Calculated results with some random noise added

| formula | case | functional | result |
|---|---|---|---|
| zinc-blende ZnSe | single Li atom replacing Zn and the Li-on-Zn substitution side by side | approximate HSE06 | transition level above valence band (0/-2) 0.22 eV |
| alpha-Al2O3 | Ca on the Al sublattice and a single N atom replacing O side by side | approximate HSE06 | transition level above valence band (0/-1) 2.05 eV |